According to ML-r2SCAN with HSE06 band edges, O-site F (FO) in tetragonal zinc antimonite in P42/mbc, No. 135 (in the growth limit that most favours this defect) (remark: further charges may be stable) has a formation energy with Fermi level in mid gap of -0.1 eV.

According to ML-r2SCAN with HSE06 band edges, O-site N (NO) in orthorhombic scandium niobate in Pnc2, No. 30 (in the growth limit that most favours this defect) (remark: further charges may be stable) has a formation energy with Fermi level in mid gap of 2.1 eV.

At the ML-r2SCAN with HSE06 band edges level, a Sb interstitial (Sb_i) in hexagonal SbTa7O19 in P-6c2, No. 188 (in the growth limit that most favours this defect) (remark: further charges may be stable) shows a formation energy with Fermi level in mid gap of 0.0 eV.

At the ML-r2SCAN with HSE06 band edges level, Ge-site Zr (ZrGe) in tetragonal Be2GeSiP4 in I-4, No. 82 (in the growth limit that most favours this defect) (remark: further charges may be stable) shows a formation energy with Fermi level in mid gap of 2.3 eV.

At the ML model of the study of a defect (r2SCAN+rVV10, against HSE06's band edges) level, a Cd interstitial (Cd_i) in monoclinic La3Ti9Os2Ru6Se32 in C2/m, No. 12 (remark: further charges may be stable) shows a defect's formation energy in mid-gap, under the growth that favours it of 1.8 eV.

At the ML model of the study of a defect (r2SCAN+rVV10, against HSE06's band edges) level, interstitial H in AsTe in R3m (remark: further charges may be stable) shows a defect's formation energy in mid-gap, under the growth that favours it of 1.6 eV.

According to ML-r2SCAN with HSE06 band edges, Ru on Os's site in Cs5OsO6 in C2/m (in the growth that favours it most) (remark: further charges may be stable) has a formation energy with Fermi level in mid gap of 0.3 eV.

According to ML-r2SCAN with HSE06 band edges, Li on Hg's site in MgHgZn2S4 in I-42m (in the growth that favours it most) (remark: further charges may be stable) has a formation energy with Fermi level in mid gap of 0.1 eV.

At the ML model of the study of a defect (r2SCAN+rVV10, against HSE06's band edges) level, a B interstitial (B_i) in tetragonal Ag2MgSnTe4 in I-42m, No. 121 (remark: further charges may be stable) shows a defect's formation energy in mid-gap, under the growth that favours it of 3.2 eV.

At the ML-r2SCAN with HSE06 band edges level, O-site Cl (ClO) in bodieite (Bi2(SO4)(TeO3)2) (in the growth limit that most favours this defect) (remark: further charges may be stable) shows a formation energy with Fermi level in mid gap of 1.3 eV.

At the ML-r2SCAN with HSE06 band edges level, interstitial Gd in GdYWO6 in R-3 (in the growth that favours it most) (remark: further charges may be stable) shows a formation energy with Fermi level in mid gap of 0.7 eV.

According to ML-r2SCAN+rVV10 with HSE06 band edges, Sc vacancy in KSc5As2Se11 in C2/m (in the growth that favours it most) (remark: further charges may be stable) has a formation energy with Fermi level in mid gap of 0.9 eV.

According to ML-r2SCAN+rVV10 with HSE06 band edges, P on S's site in Ag2MgGeSe2S2 in P-1 (in the growth that favours it most) (remark: further charges may be stable) has a formation energy with Fermi level in mid gap of 1.3 eV.

According to ML-r2SCAN with HSE06 band edges, Tb-site Zr (ZrTb) in orthorhombic TbErAg2Se4 in Cmm2, No. 35 (in the growth limit that most favours this defect) (remark: further charges may be stable) has a formation energy with Fermi level in mid gap of 1.0 eV.

At the ML-r2SCAN with HSE06 band edges level, Zn-site Nb (NbZn) in hexagonal zinc oxide in P63mc, No. 186 (in the growth limit that most favours this defect) (remark: further charges may be stable) shows a formation energy with Fermi level in mid gap of -0.7 eV.

At the ML-r2SCAN+rVV10 with HSE06 band edges level, interstitial Sn in SnSe2 in P-3m1 (in the growth that favours it most) (remark: further charges may be stable) shows a formation energy with Fermi level in mid gap of 0.0 eV.